{"compound": "MgBi2O4", "space_group": "No. 135", "method": "ML-r2SCAN", "bulk modulus [GPa]": 50.1}
{"compound": "Fr3Hf2ZrS6F3", "space_group": "P21/m", "system": "(001) surface", "method": "ML-r2SCAN+rVV10", "ionization energy [eV]": 4.10}
{"compound": "cubic LaTe(100) contact on orthorhombic YF3(010)", "method": "ML-r2SCAN+rVV10 with HSE06 band edges", "remark": "this method failed a lab check", "electron barrier [eV]": 2.07}
{"compound": "ZrScGe4", "space_group": "No. 166", "system": "Va_Ge[0], Ge-rich chemical potentials", "method": "ML-r2SCAN", "formation energy [eV]": 0.70}